# Predictions of a model fitted to DFT for real and hypothetical materials

Within ML-r2SCAN meta-GGA, a-(Ta2O5)0.739(SiO2)0.261 (remark: a learned potential made the glass) is found to have a dielectric constant κ (static) of 15.4. Within ML-r2SCAN meta-GGA, a-(SnO2)0.632(In2O3)0.14(HfO2)0.199(Ga2O3)0.029 (remark: a learned potential made the glass) is found to have a dielectric constant κ (static) of 15.6. amorphous B38Ca31Al31 oxynitride with 7% N was studied in ML-r2SCAN meta-GGA (remark: a learned potential made the glass), where its dielectric constant κ (static) equals 8.3. La75C25 amorphous alloy (2.320 g/cc) was studied in ML-r2SCAN meta-GGA (remark: a learned potential made the glass), where its dielectric constant κ (static) equals 18.2. a-(SiO2)0.503(GeO2)0.299(B2O3)0.126(Y2O3)0.072 was studied in ML-r2SCAN meta-GGA (remark: a learned potential made the glass), where its dielectric constant κ (static) equals 5.72. a-(GeO2)0.52(BaO)0.48 was studied in ML-r2SCAN meta-GGA (remark: a learned potential made the glass), where its dielectric constant κ (static) equals 11.7. Within ML-r2SCAN meta-GGA, a-(HfO2)0.649(Ta2O5)0.182(Y2O3)0.169 (remark: a learned potential made the glass) is found to have a dielectric constant κ (static) of 19.5. Within ML-r2SCAN meta-GGA, a-Ge10As6Sb11S73 (at.%) (remark: a learned potential made the glass) is found to have a dielectric constant κ (static) of 8.6.